ML estimates for materials that may not exist (not calculations).

Compound; Theory; Remark; Electron barrier [eV]
Nb3In contact on InGaP2(001); ML-r²SCAN with HSE06 band edges; this method failed a lab check; 0.77
YPb2 on AlN(0001); ML-r²SCAN with HSE06 band edges; this method failed a lab check; 2.35
Ti2Pd3 contact on aluminum nitride (000-1); ML-r²SCAN with HSE06 band edges; this method failed a lab check; 2.35
YRh contact on indium phosphide (001); ML-r²SCAN with HSE06 band edges; this method failed a lab check; 0.06